Machine-learning estimates, not calculations

Within estimated HSE06, the V_Hf defect and the N_O substitutional defect side by side in monoclinic HfO2 (remark: shallow levels aren't counted) is found to have a transition level for -2/-3 relative to the VBM of 3.12 eV.